Within ML-r2SCAN+rVV10 with HSE06 band edges, S on Rb's site in Rb2AuAsS4 (P21/m) (remark: further charges may be stable) is found to have a (+1/0) CTL above the VBM of 0.64 eV. WZn2SrN4 (Pmn2_1) (300 K) was studied in ML-DFT (r2SCAN), where its lattice thermal conductivity κ_pure of isotopically pure material equals 6.5 W/(m K).